# Estimates from a network trained on simulations for possibly hypothetical materials (not first-principles results)

We ran ML-r2SCAN on the (010) surface of Ba3In2(PO4)4 [P21/c] and found that its valence band maximum below the vacuum level is 6.19 eV.

When the (010) surface plane of CsRb5BaSi8O20 [Pm, No. 6] is calculated with ML-r2SCAN, the valence band maximum below the vacuum level is 4.72 eV.

When the (0001) surface of CsGdS2 [P63/mmc] is calculated with ML-r2SCAN+rVV10, the valence band maximum below the vacuum level is 1.88 eV.

When the (001) surface plane of CsAg3Te2 [C2/m, No. 12] is calculated with ML-r2SCAN+rVV10, the valence band maximum below the vacuum level is 2.39 eV.

We ran ML-r2SCAN on the (10-14) surface plane of Pr3SiN3Se2 [R-3, No. 148] (remark: 4f levels left out) and found that its valence band maximum below the vacuum level is 4.34 eV.

We ran ML-r2SCAN on the (100) surface plane of ScPSe4 [I-4, No. 82] and found that its valence band maximum below the vacuum level is 6.12 eV.

We ran ML-r2SCAN on the (110) surface plane of ZrTaN3 [Pm-3m, No. 221] and found that its valence band maximum below the vacuum level is 5.40 eV.

When the (101) surface plane of Be2B3Te2H30N3 [Pm, No. 6] is calculated with ML-r2SCAN+rVV10, the valence band maximum below the vacuum level is 6.03 eV.

When the (230) surface plane of CdBeSe2 [Pmn2_1, No. 31] is calculated with ML-r2SCAN, the valence band maximum below the vacuum level is 6.02 eV.

When the (103) surface plane of CsAgTiTe4 [I-4, No. 82] is calculated with ML-r2SCAN, the valence band maximum below the vacuum level is 4.66 eV.

We ran ML-r2SCAN on the (001) surface of Be8BBr3F16 [P2] and found that its valence band maximum below the vacuum level is 7.55 eV.

We ran ML-r2SCAN+U on the (221) surface plane of FrY2F7 [Cmmm, No. 65] and found that its valence band maximum below the vacuum level is 8.27 eV.

When the (010) surface plane of K2MgTe2 [Ibam, No. 72] is calculated with ML-r2SCAN, the valence band maximum below the vacuum level is 4.24 eV.

We ran ML-r2SCAN+rVV10 on the (101) surface of NaCa2YTe4 [P2/m] and found that its valence band maximum below the vacuum level is 4.87 eV.

We ran ML-r2SCAN on the (201) surface plane of Sc3Mo4Ir4Cu3Sn3Sb4 [C2, No. 5] and found that its valence band maximum below the vacuum level is 4.20 eV.

When the (11-1) surface of Fr3LiIrO4 [C2/c] is calculated with ML-r2SCAN+U, the valence band maximum below the vacuum level is 2.35 eV.

We ran ML-r2SCAN+rVV10 on the (001) surface plane of Sr2CaAlWN5 [P-1, No. 2] and found that its valence band maximum below the vacuum level is 3.55 eV.

When the (110) surface of K3AsO4 [Pmn21] is calculated with ML-r2SCAN+U+rVV10, the valence band maximum below the vacuum level is 4.39 eV.

When the (10-14) surface of Cu2MoAlO4 [R-3m] is calculated with ML-r2SCAN, the valence band maximum below the vacuum level is 4.20 eV.

We ran ML-r2SCAN on the (103) surface plane of ScBeZn5As3P2 [P4_2/nmc, No. 137] and found that its valence band maximum below the vacuum level is 4.61 eV.

When the (001) surface plane of ordered Sr0.25Ca0.75Mo0.75W0.25O4 [Cm, No. 8] is calculated with ML-r2SCAN, the valence band maximum below the vacuum level is 7.13 eV.

We ran ML-r2SCAN on the (01-2) surface plane of C12H16Cl2O3S [P-1, No. 2] and found that its valence band maximum below the vacuum level is 5.94 eV.

We ran ML-r2SCAN on the (121) surface of LiSr2ReO6 [I4/m] and found that its valence band maximum below the vacuum level is 5.99 eV.

We ran ML-r2SCAN on the (010) surface plane of Ga2GeS [Pmc2_1, No. 26] and found that its valence band maximum below the vacuum level is 4.99 eV.

We ran ML-r2SCAN+rVV10 on the (11-22) surface plane of RbNa2TbV2O8 [P-3m1, No. 164] (remark: 4f levels left out) and found that its valence band maximum below the vacuum level is 5.92 eV.

We ran ML-r2SCAN+rVV10 on the (11-1) surface plane of VS4 [C2/c, No. 15] and found that its valence band maximum below the vacuum level is 5.29 eV.

When the (101) surface of Zn4PS2I [I-42m] is calculated with ML-r2SCAN, the valence band maximum below the vacuum level is 5.97 eV.

We ran ML-r2SCAN on the (10-1) surface of Ca6Pd3RhO12 [P-1] and found that its valence band maximum below the vacuum level is 3.46 eV.

We ran ML-r2SCAN on the (110) surface plane of Al4(BH4)(AsH2)3 [I4_1/a, No. 88] and found that its valence band maximum below the vacuum level is 5.60 eV.

When the (10-10) surface plane of Be2AlAsTe2 [P6_3mc, No. 186] is calculated with ML-r2SCAN, the valence band maximum below the vacuum level is 5.41 eV.

When the (100) surface plane of ordered Zn0.75Cd0.25VF4 [Cmm2, No. 35] is calculated with ML-r2SCAN+U, the valence band maximum below the vacuum level is 4.62 eV.

When the (301) surface plane of Fe2O(NO3)4 [Fdd2, No. 43] is calculated with ML-r2SCAN+U, the valence band maximum below the vacuum level is 8.06 eV.